K2CdIn7 in I4/mmm
functional: ML-r²SCAN
plasma frequency: 4.6 eV

(10-10) La3ScSb5 surface in P6_3/mcm
functional: ML-RPBE
adsorption energy of OH by RPBE: -1.3 eV

α-Cr, dilute-limit Sr incorporation
functional: ML-r²SCAN
heat of solution from its element: 5.5 eV

amorphous Fe87Zr9Ti4 oxynitride with 50% N
functional: ML-r2SCAN+rVV10
remark: a learned potential made the glass
Young's modulus: 123 GPa

SrGeAsP in I212121, (001) surface, from the bulk band edges
functional: ML-HSE
ionization energy: 4.4 eV

cubic HfO2(110) covered by corundum-type Cr2O3(01-12)
functional: ML-r2SCAN+rVV10
remark: this method failed a lab check
work of separation: 2.1 J/m²

bilayer CoS
functional: ML-r2SCAN+rVV10
remark: this method failed a lab check
work of separation: 0.41 J/m²

Gd2WO6 in Pca21
functional: ML-HSE
predicted band gap: 4.6 eV

Al2AgPdO6 in P-1
functional: ML-r²SCAN
electron effective mass: 6 electron masses

In0.125Al0.8125Ga0.0625P/In0.3125Al0.6875As heterostructure, (110) orientation, at the in-plane lattice constant of GaAs
functional: ML-HSE06 + spin-orbit coupling
remark: this method failed a lab check
hole barrier from the first layer into the second: -0.6 eV

In0.5625Ga0.4375As0.5625Sb0.4375/AlSb heterostructure, (001) orientation, at the in-plane lattice constant of InAs
functional: ML-HSE06 + spin-orbit coupling
remark: this method failed a lab check
hole barrier from the first layer into the second: 0.1 eV

ScTiAl3 in P6_3/mmc
functional: ML-r²SCAN
bulk modulus: 98 GPa

Os3(TeO4)2 in P4332, (110) surface
functional: ML-r2SCAN+U
ionization energy: 5.0 eV

Hf in P6_3/mmc, dilute-limit Ag incorporation
functional: ML-r²SCAN
heat of solution from its element: 0.4 eV

α-UOF4
functional: ML-HSE
electronic permittivity: 2.4

ScCr7Fe7Ni2B9 in Pnma
functional: ML-r²SCAN
bulk modulus: 208 GPa

Ga4GeO8 in C2/m, zinc-on-gallium substitution
functional: ML-HSE
remark: further charges may be stable
transition level above valence band (0/-1): 1.0 eV

amorphous SiO2/HfO2 with an oxide layer of 50% Al and 50% Sm
functional: ML-r²SCAN
remark: a learned potential made the glass; this method failed a lab check; the HfO2 is largely crystalline
threshold shift: -0.25 V

La12Sm3Co5Pt3 in R3m, neutral Sm vacancy, Sm-rich
functional: ML-r²SCAN
formation energy: 1.7 eV

Ag(001) on Pt2Si(100)
functional: ML-r2SCAN+rVV10
remark: this method failed a lab check
work of separation: 2.4 J/m²

ZrOs/4H-SiC(0001)
functional: ML-r2SCAN with HSE06 band edges
remark: this method failed a lab check
electron barrier: 1.3 eV

PtGe/InGaP2(001)
functional: ML-r2SCAN with HSE06 band edges
remark: this method failed a lab check
electron barrier: 1.0 eV

cubic HoTl(110) covered by cubic ZnSe(110)
functional: ML-r2SCAN+rVV10
remark: this method failed a lab check
work of separation: 1.4 J/m²

antimonene monolayer on a Pt(100) electrode
functional: ML-r2SCAN+rVV10
unrelaxed work of separation: 2.4 J/m²